Learned estimates of DFT results for real and hypothetical materials (not calculations)

ML-r²SCAN predicts that the (310) surface of PdPt4 in I4/m has a surface energy σ of 1.74 J m-2.
ML-r²SCAN+rVV10 predicts that Th5Tl20Te8S12 in Cmcm has an estimated band-gap energy of 0.85 eV.
ML-HSE predicts that ordered Mg$_{6}$Al$_{1.5}$In$_{1.5}$Si$_{2}$S$_{13}$ in P-1 has an estimated band-gap energy of 3.05 eV.
ML-r²SCAN+U gives BaZnCu$_{2}$S$_{3}$O$_{11}$ in Pnma an electron band mass of 0.65 mₑ.
ML-HSE06, on the structure from r²SCANh predicts that MgSiN2 in R-3m has an ion-clamped dielectric constant from the HSE06 hybrid functional of 4.56.
ML-r²SCAN+rVV10 with HSE06 band edges gives the barium(110)–tantalum pentoxide (110) (B-type pentoxide type) interface an n-type barrier height of 0.51 eV.
an ML model of a dielectric-dependent hybrid with spin–orbit coupling gives a β-(Al$_{0.25}$Ga$_{0.75}$)$_{2}$O$_{3}$/β-Al$_{1.25}$In$_{0.5}$Ga$_{0.25}$O$_{3}$ heterostructure, pseudomorphic on β-Al$_{0.5}$Ga$_{1.5}$O$_{3}$(−201) (remark: this method failed a lab check) a conduction band offset ΔE$_{c}$ (positive if lower in the first layer) of 0.21 eV.
ML-r²SCAN predicts that Sr$_{3}$AuFe in C2/m has a shear elastic modulus of 10.6 GPa.